According to ML-r2SCAN+U shifted to the HSE06 gap, Ge2MnO6Zn in P2_1/c has a refractive index at a wavelength of 589 nm of 1.88.
According to ML-hybrid DFT (HSE06), NaMnPO4 in P21/c has a reflectance R (hν < Eg) of 0.0519.